Approximate values from a learned model

At the ML-r2SCAN+rVV10 with HSE06 band edges level, a D03 LaMg3 (100)/tetragonal Ba4As2O (001) stack (remark: this method failed a lab check) shows an n-type Schottky barrier of -0.13 eV.

According to ML-r2SCAN+rVV10 with HSE06 band edges, a tetragonal Nb3B2 (110)/orthorhombic SrBi2Ta2O9 (100) stack (remark: this method failed a lab check) has an n-type Schottky barrier of 0.82 eV.

At the ML-r2SCAN+rVV10 with HSE06 band edges level, a trigonal TiTe2 (0001)/monoclinic Al2O3 (100) stack (remark: this method failed a lab check) shows an n-type Schottky barrier of 3.70 eV.

According to ML-r2SCAN+rVV10 with HSE06 band edges, a rhombohedral Ni3C (11-23)/zircon-type HfSiO4 (110) stack (remark: this method failed a lab check) has an n-type Schottky barrier of 2.64 eV.

At the ML-r2SCAN+rVV10 with HSE06 band edges level, a cubic ZrRh3 (111)/orthorhombic SrCaSi (001) stack (remark: this method failed a lab check) shows an n-type Schottky barrier of 0.46 eV.

At the ML-r2SCAN+rVV10 with HSE06 band edges level, a fcc Cu (100)/cubic ScN (100) stack (remark: this method failed a lab check) shows an n-type Schottky barrier of -0.03 eV.

At the ML-r2SCAN+rVV10 with HSE06 band edges level, an orthorhombic LaRh (010)/orthorhombic RuGa2 (001) stack (remark: this method failed a lab check) shows an n-type Schottky barrier of 0.90 eV.

According to ML-r2SCAN+rVV10 with HSE06 band edges, P63/mmc Mo2GaC(10-12) on Pnma BaH2(001) (remark: this method failed a lab check) has an n-type Schottky barrier of 1.00 eV.

At the ML-r2SCAN+rVV10 with HSE06 band edges level, I4/mcm Zr2Ni(110) on P-3m1 La2O3(0001) (remark: this method failed a lab check) shows an n-type Schottky barrier of 1.19 eV.

According to ML-r2SCAN+rVV10 with HSE06 band edges, Fddd TiSi2(010) on P21/m V2O5(001) (remark: this method failed a lab check) has an n-type Schottky barrier of 0.25 eV.

According to ML-r2SCAN+rVV10 with HSE06 band edges, a hexagonal Sc5Si3 (10-10)/cubic Na2S (111) stack (remark: this method failed a lab check) has an n-type Schottky barrier of 0.10 eV.

According to ML-r2SCAN+rVV10 with HSE06 band edges, a hexagonal LaZn5 (10-10)/orthorhombic ZnSiN2 (010) stack (remark: this method failed a lab check) has an n-type Schottky barrier of 2.34 eV.

According to ML-r2SCAN+rVV10 with HSE06 band edges, a hexagonal Ta3AlC2 (0001)/cubic ZnSe (110) stack (remark: this method failed a lab check) has an n-type Schottky barrier of 0.12 eV.

According to ML-r2SCAN+rVV10 with HSE06 band edges, a cubic ScPt (110)/trigonal CaZn2P2 (10-11) stack (remark: this method failed a lab check) has an n-type Schottky barrier of 0.67 eV.

At the ML-r2SCAN+rVV10 with HSE06 band edges level, a monoclinic TaSb2 (10-1)/cubic InAs (100) stack (remark: this method failed a lab check) shows an n-type Schottky barrier of -0.09 eV.

At the ML-r2SCAN+rVV10 with HSE06 band edges level, a 1T-PtTe2 (0001)/rhombohedral LiTaO3 (11-20) stack (remark: this method failed a lab check) shows an n-type Schottky barrier of 1.47 eV.

At the ML-r2SCAN+rVV10 with HSE06 band edges level, a hexagonal WB2 (0001)/trigonal BaMg2Bi2 (0001) stack (remark: this method failed a lab check) shows an n-type Schottky barrier of 0.09 eV.

At the ML-r2SCAN+rVV10 with HSE06 band edges level, a cubic LuMg (110)/orthorhombic SrN6 (011) stack (remark: this method failed a lab check) shows an n-type Schottky barrier of 1.04 eV.

At the ML-r2SCAN+rVV10 with HSE06 band edges level, a CsCl-type TbMg (111)/trigonal MgBr2 (0001) stack, coincidence cell 2 (remark: this method failed a lab check; 4f levels left out) shows an n-type Schottky barrier of 0.15 eV.

At the ML-r2SCAN+rVV10 with HSE06 band edges level, a monoclinic CuAl (10-1)/orthorhombic MoO3 (100) stack (remark: this method failed a lab check) shows an n-type Schottky barrier of 0.21 eV.

According to ML-r2SCAN+rVV10 with HSE06 band edges, a cubic TiC (100)/cubic SrSe (100) stack (remark: this method failed a lab check) has an n-type Schottky barrier of 1.90 eV.

At the ML-r2SCAN+rVV10 with HSE06 band edges level, an α-Tl (10-10)/half-Heusler NbFeSb (110) stack (remark: this method failed a lab check) shows an n-type Schottky barrier of 0.63 eV.

At the ML-r2SCAN+rVV10 with HSE06 band edges level, a rutile-type IrO2 (100)/orthorhombic perovskite KNbO3 (010) stack (remark: this method failed a lab check) shows an n-type Schottky barrier of 0.55 eV.

According to ML-r2SCAN+rVV10 with HSE06 band edges, Pm-3m ZrIr3(110) on Immm Li2PdO2(011) (remark: this method failed a lab check) has an n-type Schottky barrier of 1.07 eV.